Estimates for ideal, clean interfaces

{"compound": "ZrTe3 (001)/SnF4 (001) interface", "method": "estimated r2SCAN+rVV10", "remark": "this method failed a lab check: work of separation", "work of separation [J/m²]": 0.24}
{"compound": "Mo3Si (100)/LaSe (100) interface", "method": "estimated r2SCAN+rVV10", "work of separation [J/m²]": 1.98}
{"compound": "I4/mmm ZrH2(112) on Fm-3m Au(111)", "method": "estimated r2SCAN+rVV10", "work of separation [J/m²]": 2.35}
{"compound": "Na (110) on SrMoO4 (001)", "method": "estimated r2SCAN+rVV10", "remark": "this method failed a lab check: a work of adhesion's change between two substrates", "work of separation [J/m²]": 0.51}
{"compound": "Ta3B2 (110)/PdHg (101) interface", "method": "estimated r2SCAN+rVV10", "work of separation [J/m²]": 3.57}
{"compound": "AuSn4 (010)/HgIn (11-20) interface", "method": "estimated r2SCAN+rVV10", "work of separation [J/m²]": 0.95}
{"compound": "Sn (110)/CuAu (101) interface", "method": "estimated r2SCAN+rVV10", "work of separation [J/m²]": 1.83}
{"compound": "ScF3 (110)/cubic PbTiO3 (110) interface", "method": "estimated r2SCAN+rVV10", "work of separation [J/m²]": 2.04}
{"compound": "Cmcm CsCuO(100) on P21/c TaON(100)", "method": "estimated r2SCAN+rVV10", "work of separation [J/m²]": 0.74}
{"compound": "ScPt (110)/Be (0001) interface", "method": "estimated r2SCAN+rVV10", "work of separation [J/m²]": 2.82}
{"compound": "ThN (100)/AlSb (110) interface", "method": "estimated r2SCAN+rVV10", "remark": "this method failed a lab check: work of separation", "work of separation [J/m²]": 1.24}
{"compound": "Ta2O5 (100)/SnS2 (0001) interface", "method": "estimated r2SCAN+rVV10", "work of separation [J/m²]": 0.24}